Estimates for ideal, clean interfaces

cobalt distannide (100) covered by Ta₂GaC(0001)
functional: ML-r2SCAN+rVV10
work of separation W_sep: 3.18 J m⁻²

Sb₂Te(0001) covered by ruthenium aluminide (100)
functional: ML-r2SCAN+rVV10
work of separation W_sep: 3.45 J m⁻²